These calculated values have been blurred a little, so none is exact.

The value we adopt for the approximate DFT-r2SCAN maximum saddle-point energy of jumps in which the solute moves of vacancy-mediated vanadium diffusion on the niobium sublattice in bcc Nb is 0.81 eV.
This section concerns the carbon–tantalum complex (C_O–Ta_Hf) in monoclinic HfO2 (P21/c), whose association energy for neutral pair from neutral constituents (positive = bound) in approximate DFT-HSE06 is about 2.6 eV.
For phosphorus hopping between interstitial positions in β-Ga2O3 (triply positive), approximate DFT-r2SCAN gives the 3D migration energy E_m (upper bound) as about 2.64 eV.
Method: approximate DFT-HSE06; property: association energy for Si_Sb′ + Si_Sb′ ⇌ (Si_Sb–Si_Sb)′′ (positive = bound); structure: the silicon–silicon complex (Si_Sb–Si_Sb) in zinc-blende GaSb (F-43m); value: -0.1 eV.
Approximate DFT-r2SCAN puts the migration energy along [0 1 0] for tin hopping between interstitial positions in ordered crystalline InGaZnO4 (net charge +4) (remark: In r2SCAN a form with the displaced host atom further from the guest, or the host further rearranged, lies up to 0.9 eV below the lowest compact form) at about 0.99 eV.
The conduction-band edge of In0.25Ga0.75As0.6875Sb0.3125 above that of Al0.125Ga0.875As0.4375Sb0.5625 that approximate HSE06+SOC assigns to Al0.125Ga0.875As0.4375Sb0.5625/In0.25Ga0.75As0.6875Sb0.3125 on InP(001) is about -0.80 eV.
Approximate HSE06 (VASP, unrelaxed, k points: 4) energy change on segregation from the bulk for an amorphous Ti0.50Si0.50 contact on Si (sample 8) with P in place of the Si atom at site 2 in the film (adjacent to 2 Ti and 4 Si): about -0.29 eV.
Going by approximate DFT-r2SCAN, the segregation energy per point defect for a (20-21) grain boundary in Ru with C in hole 1 and S for its roomy atom should be -1.2 eV.
In this work, the E(solute at interface) − E(solute in bulk GaN) for F_i at the In0.25Ga0.75N/GaN(0001) heterointerface (2D concentration of 0.95×10¹⁴ atoms per cm²) at the approximate DFT-r2SCAN level is -0.55 eV.
For a system consisting of the Ga0.125Al0.875P/GaP0.5As0.5 heterojunction on GaP(001), the approximate HSE06+SOC conduction-band edge of GaAs0.5P0.5 above that of Al0.875Ga0.125P is about 0.5 eV.
For Al0.4375Ga0.5625As/AlAs0.875P0.125 on GaAs(001), the approximate HSE06+SOC valence-band edge of Al0.4375Ga0.5625As above that of AlAs0.875P0.125 is 0.47 eV.
The approximate r2SCAN+rVV10 with HSE06 band edges value of the valence-band edge of MoSSe above that of MoSTe for a MoSTe/MoSSe van der Waals heterostructure (remark: this method failed a lab check: barrier for holes) is -0.95 eV.
Within approximate DFT-r2SCAN, the 3D migration barrier for V_O-mediated Cl_O diffusion in corundum Al2O3 (triply positive) comes to about 2.02 eV.
The approximate DFT-HSE06 number for the association energy for neutral pair from neutral constituents (positive = bound) of Na on Zn's site next to S on O's site in wurtzite ZnO (P63mc) (remark: a level of Na_Zn may be missing) is 0.57 eV.
The approximate DFT-HSE06 result for the metastable (2-/3-) CTL below the CBM of a tungsten substitutional on hafnium (W_Hf) in m-HfO2 (remark: some electrons of W_Hf(-3) may be the host's own) is 0.7 eV.
